* KHg2AlS4 (I222): ML-r2SCAN κL (avg., isotopically pure, 300 K, r2SCAN-BTE) 0.74 W/(m K)
* RbSrSb (P4/nmm): ML-r2SCAN κL (avg., isotopically pure, 300 K, r2SCAN-BTE) 0.97 W/(m K)